Machine-learning estimates

ML-r²SCAN run on Cr₂PrBa₂Si₆ (Pmm2) finished: shear modulus G = 46.6 GPa
ML-r2SCAN+rVV10 run on ErSc3Ge4As4 (P-6m2) finished: shear modulus G = 56 GPa
ML-r²SCAN run on Y₂Si₃Pd₂ (C2/m) finished: shear modulus G = 64 GPa
ML-r²SCAN run on CuTa9O25 (C2221) finished: shear modulus G = 81 GPa
ML-r2SCAN+U run on Bi₂Cu₅O₁₀ (P-1) finished: shear modulus G = 33.6 GPa
ML-r2SCAN+rVV10 run on Ag₁₁Ge₂TeS₃ (Immm) finished: shear modulus G = 14.6 GPa
ML-PBEsol run on SrCo₃₅As₇IrPb₇ (P4/mmm) finished: shear modulus G = 49 GPa
ML-r²SCAN run on KGe₄Se₂Cl₄ (C2) finished: shear modulus G = 6.2 GPa